{"formula": "Cs3(B12H12)Br", "sg": "R-3m, #166", "xc": "ML-r2SCAN", "high-frequency dielectric constant": 2.85}
{"formula": "InAsO4", "sg": "I41md", "xc": "ML-HSE06", "high-frequency dielectric constant": 4.11}
{"formula": "CsMnIrH6", "sg": "P21/c, #14", "xc": "ML-r2SCAN", "formation energy per atom [eV per atom]": -0.29}
{"formula": "Tl2H7Sc3O9", "sg": "P-1, #2", "xc": "ML-HSE06", "estimated band gap E_g [eV]": 4.36}
{"formula": "Y2Sn3Se6", "sg": "R-3m, #166", "case": "neutral selenium monovacancy (VSe), Se-rich", "xc": "ML-r²SCAN+rVV10", "formation energy [eV]": 2.96}
{"formula": "Li2NbF7", "sg": "C2/c", "xc": "ML-r2SCAN", "hole mass [mₑ]": 20.1}
{"formula": "HgZn2Si3As6", "sg": "I212121, #24", "xc": "ML-r2SCAN", "electron band mass [mₑ]": 0.105}
{"formula": "Y4O(NO3)(OH)9 (yttrium oxide hydroxide nitrate)", "sg": "P21, #4", "xc": "ML-r2SCAN", "remark": "without LO-TO splitting", "highest-frequency Γ mode without LO–TO splitting [1/cm]": 3775}
{"formula": "PtTe2 monolayer/Pt3Sn (111)", "xc": "ML-r²SCAN+rVV10 with HSE06 band edges", "remark": "this method failed a lab check", "φ_Bn [eV]": 0.86}
{"formula": "WNiPd", "sg": "Pmmn, #59", "case": "W–Ni antisite pair, charge: 0", "xc": "ML-r2SCAN", "formation energy of a pair of neighbouring anti-site defects [eV]": 1.63}
{"formula": "orthorhombic strontium hafnate", "sg": "Pnma, #62", "case": "niobium atom occupying a hafnium lattice site (NbHf)", "xc": "ML-HSE06", "remark": "further charges may be stable", "(0/-) level relative to the valence band maximum [eV]": 4.73}
{"formula": "BaAgSbSe3", "sg": "P21/m, #11", "xc": "ML-r²SCAN+rVV10", "estimated band gap E_g [eV]": 0.95}
{"formula": "Ba4CdCo8Pd3O16", "sg": "Cm, #8", "xc": "ML-r2SCAN", "estimated band gap E_g [eV]": 0.40}
{"formula": "BaO (100)/IrO2 (110)", "xc": "ML-r²SCAN+rVV10", "remark": "this method failed a lab check", "ideal work of separation (W_sep) [J/m2]": 1.31}
{"formula": "CuAu (101) bonded to C49-structured ZrSi2 (001)", "xc": "ML-r²SCAN+rVV10", "remark": "this method failed a lab check", "separation work [J/m2]": 2.60}
{"formula": "CrAlSi", "sg": "P4mm, #99", "xc": "ML-r2SCAN", "formation energy per atom [eV per atom]": -0.13}